Estimates, from a fitted model

ML-estimated temperature of fusion [K]:
La3Al2 1200
Fm-3m Cd0.28Sr0.72F2 1500
Ge7Mn4 1000
Cs0.96Rb1.04 320
K0.18Cs0.82Cl 880
I6Rb3Tb 930
LaNdS3 1900
HgGa4As4Se 1300